{"compound": "W₂Sc₂SrSb (010)", "space_group": "Cmcm", "method": "ML-DFT (r2SCAN)", "workfunction [eV]": 1.98}
{"compound": "AlNiSi (101)", "space_group": "P4₂/mmc", "method": "ML-DFT (r2SCAN)", "workfunction [eV]": 4.71}
{"compound": "GaZn₃Sr (110)", "space_group": "I4mm", "method": "ML-DFT (r2SCAN)", "workfunction [eV]": 3.55}
{"compound": "Mg14TiZn", "space_group": "P-6m2", "system": "(11-21) surface", "method": "ML-DFT (r2SCAN)", "workfunction [eV]": 3.72}